ML-r²SCAN predicts that GaO4Sc2 (P21/c, No. 14) has a hole eff. mass of 3.6 m₀.

ML-HSE06 gives a H_i center in Cl3NbSe (P2/c, No. 13) (remark: further charges may be stable) a trap level E_t − E_v (+1/0) of 0.73 eV.

ML-r²SCAN predicts that CoO3Tl2 (Cmce, No. 64) has a predicted E_g of 0.89 eV.

ML-r2SCAN on a learned potential's paths gives zinc interstitial migration in CuO3Zn2 (Immm, No. 71) (ion charge: 2, path: the easiest) a migration energy of 0.31 eV.

ML-r2SCAN+rVV10 predicts that Mn3AsSe4I in bilayer form (remark: this method failed a lab check) has an interlayer separation energy of 0.311 J m-2.

ML-r²SCAN predicts that B solute in Ni at 900 K has a free energy change per solute atom on segregation from the bulk to grain boundaries of -1.58 eV.

ML-r2SCAN+rVV10 predicts that KLi2GaS3 (P-1) (remark: without LO-TO splitting) has a top zone-centre optical mode of 450 cm^-1.

ML-r²SCAN predicts that CeO16Th7 (Fm-3m, No. 225) (remark: without LO-TO splitting) has a top zone-centre optical mode of 575 cm^-1.

ML-r²SCAN gives the (111) surface of O3SmTa (Fd-3m, No. 227) a surface formation energy of 1.14 J m-2.

ML-HSE06 gives amorphous Mg39Ta31Al30 oxide (remark: a learned potential made the glass) a predicted electronic gap counting tail states of 5.07 eV.

ML-HSE06 with spin–orbit coupling gives Mg0.3125Cd0.125Zn0.5625O/Mg0.125Cd0.125Zn0.75O on GaN(10−10) (remark: this method failed a lab check) a valence band offset E_v(Mg0.3125Cd0.125Zn0.5625O) − E_v(Mg0.125Cd0.125Zn0.75O) of -0.20 eV.

ML-r²SCAN predicts that a dilute W solute in Pd has an E_sol relative to the pure solute element of -0.84 eV.

ML-r2SCAN with hybrid band edges predicts that the a-Sm0.7Ba0.3O1.35/single-layer WSe2 interface (remark: a learned potential made the glass; this method failed a lab check; 4f levels left out) has a conduction band offset (barrier for electrons) of 2.62 eV.

ML-HSEsol predicts that MgPb11Fe4Te16 (P1) has a predicted E_g of 1.02 eV.

ML-r2SCAN+rVV10 gives amorphous Si0.58La0.24Al0.18O0.57N0.82 (remark: a learned potential made the glass) a density of 4.04 g/cm3.

ML-r²SCAN predicts that SrZnCrMoO8 (P1) has a shear elastic modulus of 24.1 GPa.